Sc3CoZn (C2/m, No. 12)
functional: ML-DFT (r2SCAN)
ħω_p: 1.94 eV

Sc3Bi5O12 (I-43m, No. 217)
functional: ML-DFT (r2SCAN)
ε∞: 5.30

DyPt3B (P4mm, No. 99)
functional: ML-DFT (r2SCAN)
ħω_p: 4.17 eV

(101) AlMo3N5 surface (Pca2_1, No. 29)
functional: ML-DFT (r2SCAN)
vacuum work function: 4.41 eV

(01-12) ordered Mo0.2W0.8C surface (R-3m, No. 166)
functional: ML-DFT (r2SCAN)
vacuum work function: 4.95 eV

Ag(001)/LaPO4(001)
functional: ML-r2SCAN+rVV10 with HSE06 band edges
barrier height ΦBn: 3.07 eV

Ca4PtSn8 (Pmm2, No. 25)
functional: ML-DFT (r2SCAN)
ħω_p: 4.30 eV

Nb2C (Pnnm, No. 58)
functional: ML-DFT (r2SCAN)
bulk modulus K: 243 GPa

ScNi2Ga (P6_3/mmc, No. 194)
functional: ML-DFT (r2SCAN)
ħω_p: 4.89 eV

Sb2SnGeN4 (Pmn21), (120) surface, from the bulk band edges
functional: ML-hybrid DFT (HSE06)
ionization potential: 4.73 eV

ScGe6Ga4 (P-6m2, No. 187)
functional: ML-DFT (r2SCAN)
ħω_p: 3.34 eV

amorphous SiO2/HfO2 with an oxide layer of 50% Sc and 50% V
functional: ML-DFT (r2SCAN)
remark: a learned potential made the glass; this method failed a lab check; the HfO2 is largely crystalline
Vt shift: -0.157 V

SrGe/O-terminated diamond(001) interface
functional: ML-DFT (r2SCAN)
interfacial energy per unit area (γ_int): -3.80 J/m²

CuGaAl2O5 (Pmn2_1, No. 31)
functional: ML-hybrid DFT (HSE06)
predicted band gap Eg: 2.91 eV

K3Sr2PaS6 (C2/m, No. 12)
functional: ML-HSEsol
εs: 9.7

Cs4Mn3TlInSb4As2 (C2/c, No. 15)
functional: ML-r2SCAN+rVV10
effective mass of a hole (m*h): 1.53 m0

R-3m LiCoO2(0001) on I-42d MgSiAs2(110)
functional: ML-r2SCAN+rVV10 with HSE06 band edges
Ev(LiCoO2) - Ev(MgSiAs2): -0.72 eV

Si1−xGex (x = 0.28125)/Si0.34375Ge0.625Sn0.03125 heterojunction, (001) orientation, at the in-plane lattice constant of Si0.25Ge0.75
functional: ML-HSE06 with spin–orbit coupling
remark: this method failed a lab check
Ec(Si0.34375Ge0.625Sn0.03125) - Ec(Si0.71875Ge0.28125): 0.42 eV

amorphous Si52B32Al16 oxide
functional: ML-r2SCAN+rVV10
remark: a learned potential made the glass
modulus of elasticity: 54 GPa

non-crystalline Si12Ge9Ga8Te71
functional: ML-r2SCAN+D3
remark: a learned potential made the glass
energy of formation per atom: -0.01 eV per atom

V3B2 on InGaAs2(001)
functional: ML-r2SCAN with HSE06 band edges
remark: this method failed a lab check
barrier height ΦBn: -0.05 eV

Li4Sr2ZnSi2N6 (C2/m, No. 12), N vacancy (V_N)
functional: ML-DD-RSH-CAM
remark: further charges may be stable
transition level ε(0/-) measured from the VBM: 4.02 eV

(100) ordered Zr0.25Ti0.75N surface (Pm-3m, No. 221)
functional: an ML model of the study of adsorption in HSE06+D4 (starting from r2SCAN+rVV10's structures)
HSE06-D4 Ead of S: -1.39 eV

YbAlO3 perovskite
functional: ML-DFT (r2SCAN)
bulk modulus K: 220 GPa

ZnAu3 (Pmmn, No. 59)
functional: ML-DFT (r2SCAN)
formation energy from the elements: -0.13 eV per atom

ordered Na0.5Li1.5O (P4/nmm, No. 129), temperature: 300
functional: ML-DFT (r2SCAN)
mean κ_lat at 300 K with no phonon–isotope scattering (r2SCAN phonon BTE): 5.4 W m-1 K-1

Fm-3m NdS(100) on P42/mnm GeO2(100)
functional: ML-r2SCAN+rVV10 with HSE06 band edges
remark: this method failed a lab check; 4f levels left out
barrier height ΦBn: -0.16 eV

stack with Ra oxide between amorphous SiO2 and amorphous HfO2
functional: ML-DFT (r2SCAN)
remark: a learned potential made the glass; this method failed a lab check; the HfO2 is largely crystalline
Vt shift: -1.120 V

Zn2TiAsO6 (P1, No. 1)
functional: ML-r2SCAN+U
G-modulus: 59 GPa

SrLi2Ge3S8 (P2_1, No. 4)
functional: ML-DFT (r2SCAN)
formation energy from the elements: -0.99 eV per atom

amorphous Si0.8Ga0.2O1.9 on InSb
functional: ML-r2SCAN with hybrid band edges
remark: a learned potential made the glass; this method failed a lab check
conduction-edge offset (Si0.8Ga0.2O1.9 relative to InSb): 3.99 eV

In4SnS7 (Pc, No. 7)
functional: ML-r2SCAN and r2SCAN+rVV10
εs: 14.2